Properties predicted by machine learning for real and hypothetical materials:

| Crystal | Method | Remark | Energy of formation [eV per atom] |
|---|---|---|---|
| amorphous Al71Si16Hf13 oxide | ML-r²SCAN+rVV10 | a learned potential made the glass | -3.24 |